Estimated by a model fitted to DFT

With estimated HSE, we obtain for a nickel atom occupying a hafnium lattice site next to an interstitial vanadium atom in polar orthorhombic HfO2 in Pca2_1, No. 29 (remark: shallow levels aren't counted) a (+3/+1) thermodynamic transition level above the valence band edge of 0.96 eV.

With ML-predicted HSE, we obtain for an antimony atom occupying a carbon lattice site next to a silicon vacancy defect in 4H-SiC an E_bind for Sb(C)^{•} + Vac(Si)′′ ⇌ (Sb(C)-Vac(Si))′ (isolated defects minus complex) of 4.7 eV.

Calculations on interstitial silicon next to interstitial silicon in c-Si with ML-HSE yield an E_bind for Si(i)^{×} + Si(i)^{×} ⇌ (Si(i)-Si(i))^{×} (isolated defects minus complex) of 3.64 eV.

Calculations on a nickel atom occupying a gallium lattice site next to an interstitial fluorine atom in hexagonal GaN with ML-HSE yield an E_bind for neutral pair from neutral constituents (isolated defects minus complex) of 1.11 eV.